Surrogate-model predictions

With surrogate HSE06, we obtain for the Lu–Ga complex (LuAl–GaAl) in theta-aluminum(III) oxide (remark: shallow levels aren't counted) a trap level Et − Ev (0/1+) of 0.24 eV.